Estimates for ideal, clean interfaces

* CoSn (0001)/Al4CO4 (110): ML-r2SCAN+rVV10 (remark: this method failed a lab check: work of separation) ideal work of separation 1.06 J/m^2
* LaPb3 (111)/Tb (0001): ML-r2SCAN+rVV10 ideal work of separation 2 J/m^2
* Pb (001) coating on HfSiO4 (101): ML-r2SCAN+rVV10 (remark: this method failed a lab check: a work of adhesion's change between two substrates) ideal work of separation 0.67 J/m^2
* ScAl3 (110)/PbI2 (0001): ML-r2SCAN+rVV10 (remark: this method failed a lab check: work of separation) ideal work of separation 0.5 J/m^2
* SrPd2 (110)/YIr2 (110): ML-r2SCAN+rVV10 ideal work of separation 3.73 J/m^2
* ScBO3 (10-14)/TeO2 (100): ML-r2SCAN+rVV10 ideal work of separation 0.73 J/m^2
* PdCu3 (110)/Lu (10-11): ML-r2SCAN+rVV10 ideal work of separation 4.01 J/m^2
* Fd-3m YNi2(100) on P-1 CaGe2O5(10-1): ML-r2SCAN+rVV10 (remark: this method failed a lab check: work of separation) ideal work of separation 2.88 J/m^2
* TiRu (100)/ScAl3 (100): ML-r2SCAN+rVV10 ideal work of separation 5.02 J/m^2
* RbN3 (100)/Ag3PS4 (010): ML-r2SCAN+rVV10 ideal work of separation 0.4 J/m^2
* Ag (110)/Fe2B (101): ML-r2SCAN+rVV10 ideal work of separation 2.34 J/m^2
* Pm-3m PaIr3(111) on R-3m Sb2Te3(0001): ML-r2SCAN+rVV10 (remark: this method failed a lab check: work of separation) ideal work of separation 1.76 J/m^2
* Ta5N6 (10-10)/Pd7Se2 (10-1): ML-r2SCAN+rVV10 ideal work of separation 3.36 J/m^2
* LiI (110)/InVO4 (010): ML-r2SCAN+rVV10 ideal work of separation 1.15 J/m^2
* I4/mmm TiGa3(001) on Pnma Cr3C(011): ML-r2SCAN+rVV10 ideal work of separation 4.34 J/m^2
* Ir4Si5 (001)/InPO4 (010): ML-r2SCAN+rVV10 (remark: this method failed a lab check: work of separation) ideal work of separation 1.77 J/m^2
* I4/mcm Fe2B(001) on P63/mmc Ta2AlC(0001): ML-r2SCAN+rVV10 ideal work of separation 5.58 J/m^2
* Ag2SiO3 (010)/orthorhombic SrZrO3 (001): ML-r2SCAN+rVV10 ideal work of separation 1.34 J/m^2
* Cu2CdSnTe4 (001)/CsGeI3 (11-20): ML-r2SCAN+rVV10 ideal work of separation 0.19 J/m^2
* Ibam V6Si5(010) on I4/mmm In(110): ML-r2SCAN+rVV10 ideal work of separation 1.89 J/m^2
* hexagonal CdSe (10-10)/TlInTe2 (100): ML-r2SCAN+rVV10 ideal work of separation 0.29 J/m^2
* CuMnAs (001)/Ho (10-10): ML-r2SCAN+rVV10 ideal work of separation 3.13 J/m^2
* ZnCr2O4 (100)/PtGeSe (010): ML-r2SCAN+rVV10 ideal work of separation 1.26 J/m^2
* Zr3Si (100)/YMg (110): ML-r2SCAN+rVV10 ideal work of separation 2.49 J/m^2